Surrogate-model predictions

1. HfZrO4 (Pc), Mn_Zr-V_Zr complex, an ordered alloy: ML-predicted HSE06 (remark: shallow levels aren't counted) thermodynamic -3/-4 level above the valence band 2.06 eV